A fitted model's guesses for real and hypothetical materials.

Compound, Method, Remark, Schottky barrier height for holes [eV]
AlN(000-1)–ScPd3 interface, ML-r2SCAN with HSE06 band edges, this method failed a lab check, 3.5
c-BN(001)–TiPdGe interface, ML-r2SCAN with HSE06 band edges, this method failed a lab check, 2.7
TiN on Ge(001), ML-r2SCAN with HSE06 band edges, this method failed a lab check, 0.0
3C-SiC(001)–Ni2Ga3 interface, ML-r2SCAN with HSE06 band edges, this method failed a lab check, 1.6
6H-SiC(0001)–ScNi interface, ML-r2SCAN with HSE06 band edges, this method failed a lab check, 2.0
Si(110)–V3Pt interface, ML-r2SCAN with HSE06 band edges, this method failed a lab check, 0.6
O-terminated diamond(110)–Ni2In3 interface, ML-r2SCAN with HSE06 band edges, this method failed a lab check, 1.6
O-terminated diamond(001)–Ta2Se interface, ML-r2SCAN with HSE06 band edges, this method failed a lab check, 2.3
CoAl on InGaAs2(110), ML-r2SCAN with HSE06 band edges, this method failed a lab check, 0.7
NiSi2 on AlGaN2(0001), ML-r2SCAN with HSE06 band edges, this method failed a lab check, 2.8
Si(111)–V2AlC interface, ML-r2SCAN with HSE06 band edges, this method failed a lab check, 0.7
β-Ga2O3(-201)–Nb3Sb interface, ML-r2SCAN with HSE06 band edges, this method failed a lab check, 4.3
6H-SiC(0001)–Au3Zn interface, ML-r2SCAN with HSE06 band edges, this method failed a lab check, 1.5
PtAl2 on β-Ga2O3(-201), ML-r2SCAN with HSE06 band edges, this method failed a lab check, 4.4
ScCu on GaAs(001), ML-r2SCAN with HSE06 band edges, this method failed a lab check, 0.9
6H-SiC(0001)–Pt2Ge interface, ML-r2SCAN with HSE06 band edges, this method failed a lab check, 1.4
GaAs(001)–TiAl3 interface, ML-r2SCAN with HSE06 band edges, this method failed a lab check, 0.7
c-BN(110)–Zr3Ir interface, ML-r2SCAN with HSE06 band edges, this method failed a lab check, 2.7
Si(110)–HfGe2 interface, ML-r2SCAN with HSE06 band edges, this method failed a lab check, 0.7
6H-SiC(0001)–CuZn interface, ML-r2SCAN with HSE06 band edges, this method failed a lab check, 1.7
AlN(000-1)–TaSn2 interface, ML-r2SCAN with HSE06 band edges, this method failed a lab check, 2.6
F-terminated diamond(111)–Y2C interface, ML-r2SCAN with HSE06 band edges, this method failed a lab check, 4.5
F-terminated diamond(110)–La2Sb interface, ML-r2SCAN with HSE06 band edges, this method failed a lab check, 4.7
GaP(001)–ReSi interface, ML-r2SCAN with HSE06 band edges, this method failed a lab check, 1.0
AlGaN2(0001)–VRh3 interface, ML-r2SCAN with HSE06 band edges, this method failed a lab check, 1.9
NiGe on c-BN(110), ML-r2SCAN with HSE06 band edges, this method failed a lab check, 3.0
3C-SiC(001)–ScNi2 interface, ML-r2SCAN with HSE06 band edges, this method failed a lab check, 1.7
β-Ga2O3(010)–Pd3Sn interface, ML-r2SCAN with HSE06 band edges, this method failed a lab check, 3.0
SiGe(001)–WN interface, ML-r2SCAN with HSE06 band edges, this method failed a lab check, 0.4
Si(110)–RuSb interface, ML-r2SCAN with HSE06 band edges, this method failed a lab check, 0.6
BAs(001)–CuTe interface, ML-r2SCAN with HSE06 band edges, this method failed a lab check, 0.5
Ta2B on Ga2AsP(110), ML-r2SCAN with HSE06 band edges, this method failed a lab check, 0.9